Approximate values from a learned model for known or invented materials:

Calculations on a-In0.08As0.31Te0.61 with ML-r2SCAN+rVV10 (remark: a learned potential made the glass) yield a ΔE_form of 0.0 eV atom⁻¹.
Calculations on Au4CoCu (No. 123) with ML-r2SCAN yield an estimated energy band gap of 0.0 eV.
Calculations on P63/mmc Zn(0001) on R-3c Al2O3(01-12) with ML-r2SCAN+rVV10 with HSE06 band edges (remark: this method failed a lab check) yield a Schottky barrier height for electrons of 3.5 eV.
Calculations on a-Si0.57Ge0.38Nb0.05O2.025 with ML-r2SCAN (remark: a learned potential made the glass) yield a dielectric constant κ (static) of 4.7.
Calculations on CeMo2O8 (Pmn21) with ML-HSE06 yield an estimated energy band gap of 3.6 eV.
Calculations on a-SiAlMgSrOxNy (Si:Al:Mg:Sr = 37:35:19:9, O:N = 56:44) with ML-r2SCAN+rVV10 (remark: a learned potential made the glass) yield a Young's modulus E of 145 GPa.
Calculations on the (101) surface of Zr2CoIrSb2 (Pm) with ML-r2SCAN yield an IP of 4.0 eV.
Calculations on a-Al0.43Ti0.3Hf0.14Sr0.13O1.655 with ML-r2SCAN+rVV10 (remark: a learned potential made the glass) yield a Young's modulus E of 118 GPa.